Approximate values from a learned model for possibly hypothetical materials (not simulated directly)

Calculations on Ta2Pa3Ni in R-3m, #166 with ML-DFT (r2SCAN) yield a P-wave velocity V_P of 3.70 km/s. With ML-DFT (r2SCAN), we obtain for Lu2UTl2Si2O11 in P-1 a P-wave velocity V_P of 3.89 km/s. Calculations on AgHg2AlS4 in I-42m, #121 with ML-r²SCAN+rVV10 yield a P-wave velocity V_P of 3.83 km/s. Calculations on GaAgTeSe in R3m, #160 with ML-r²SCAN+rVV10 yield a P-wave velocity V_P of 3.47 km/s. With ML-DFT (r2SCAN), we obtain for ZrAs(PO4)3 in Ccce, #68 a P-wave velocity V_P of 6.85 km/s. With ML-DFT (r2SCAN), we obtain for BaCaPd2 in Amm2 a P-wave velocity V_P of 3.28 km/s. With ML-DFT (r2SCAN), we obtain for Sr2RhIrGa6 in R-3m, #166 a P-wave velocity V_P of 4.36 km/s. Calculations on C14H32Ta2O8V2 in P-1 with ML-r²SCAN+rVV10 yield a P-wave velocity V_P of 3.09 km/s.